A fitted model's guesses:

Task: estimate the ML-r²SCAN result for In$_{5}$Cr$_{4}$Mn [P4/mmm].
Answer: interband ε2 (1.5 eV) 25.0

Q: What does ML-r²SCAN give for CaCuRu [R3]?
A: The interband ε2 (1.5 eV) is 29.6.

Task: estimate the ML-r²SCAN result for Ca2CrRh [P4/mmm].
Answer: interband ε2 (1.5 eV) 18.5

Task: estimate the ML-r²SCAN result for La$_{2}$Pd$_{2}$Ir$_{6}$Bi [Amm2].
Answer: interband ε2 (1.5 eV) 36.9

Task: estimate the ML-r2SCAN+rVV10 result for Pd$_{6}$B$_{2}$OF [I4$_{1}$/amd].
Answer: interband ε2 (1.5 eV) 18.1

Q: What does ML-r²SCAN give for Zr2Te [P-62m]?
A: The interband ε2 (1.5 eV) is 29.8.

Q: What does ML-r²SCAN give for BaLa3Ta8Ir8 [C222]?
A: The interband ε2 (1.5 eV) is 22.0.

Task: estimate the ML-r²SCAN result for Sc$_{3}$Fe$_{3}$AlSi$_{2}$ [P$\bar{6}$2m].
Answer: interband ε2 (1.5 eV) 24.8

Task: estimate the ML-r²SCAN result for Ca3MgAu4 [P4/mmm].
Answer: interband ε2 (1.5 eV) 8.4

Q: What does ML-r²SCAN give for La2Ni3Cu2 [C2/m]?
A: The interband ε2 (1.5 eV) is 26.7.

Q: What does ML-r²SCAN give for MnVCr$_{17}$B$_{3}$Rh [Cmmm]?
A: The interband ε2 (1.5 eV) is 34.1.

Q: What does ML-r²SCAN give for SrY2Ni [I-4c2]?
A: The interband ε2 (1.5 eV) is 20.2.

Task: estimate the ML-r²SCAN result for Sr$_{8}$Zn$_{7}$In$_{21}$GaSn$_{3}$ [Pm].
Answer: interband ε2 (1.5 eV) 36.3

Task: estimate the ML-r²SCAN result for Ce$_{2}$CoGa$_{8}$ [P4/mmm].
Answer: interband ε2 (1.5 eV) 35.3

Task: estimate the ML-r²SCAN result for Sr$_{2}$Rh$_{3}$CuGa$_{4}$ [P$\bar{4}$m2].
Answer: interband ε2 (1.5 eV) 19.6

Task: estimate the ML-r²SCAN result for EuZr5 [P6/mmm].
Answer: interband ε2 (1.5 eV) 29.9

Q: What does ML-r²SCAN give for La$_{4}$RhZn [Pmmm]?
A: The interband ε2 (1.5 eV) is 29.8.

Task: estimate the ML-r²SCAN result for BaZrPt$_{2}$Sc$_{2}$ [P$\bar{3}$m1].
Answer: interband ε2 (1.5 eV) 17.8

Task: estimate the ML-r²SCAN result for SrPd$_{2}$In [R$\bar{3}$m].
Answer: interband ε2 (1.5 eV) 4.89

Q: What does ML-r²SCAN give for Ba$_{2}$AlAu$_{3}$In$_{4}$ [P$\bar{4}$m2]?
A: The interband ε2 (1.5 eV) is 22.5.

Q: What does ML-r²SCAN give for Ag$_{5}$Pt$_{4}$Ga$_{4}$ [I4/m]?
A: The interband ε2 (1.5 eV) is 21.7.

Q: What does ML-r²SCAN give for Sc$_{4}$Al$_{4}$Cr$_{2}$Fe$_{6}$Mo$_{3}$ [Cm]?
A: The interband ε2 (1.5 eV) is 32.0.

Task: estimate the ML-r²SCAN result for YPd$_{8}$Al$_{4}$ [I4/mmm].
Answer: interband ε2 (1.5 eV) 21.0

Q: What does ML-r²SCAN give for GaCoCuSn [F$\bar{4}$3m]?
A: The interband ε2 (1.5 eV) is 26.9.